monolayer GaTe on VTe2
functional: ML-r2SCAN+rVV10
W$_{ad}$ (unrelaxed): 0.24 J m-2

monolayer SnS$_{2}$ supported on ZrSiS
functional: ML-r2SCAN+rVV10
W$_{ad}$ (unrelaxed): 0.24 J m-2